# Estimates from a network trained on simulations for possibly hypothetical materials (not simulated directly)

| Compound | Space group | Theory | Incompressibility [GPa] |
|---|---|---|---|
| Al₂Cu₇NiPd₅₀ | P6₃/mmc | ML-r2SCAN | 181 |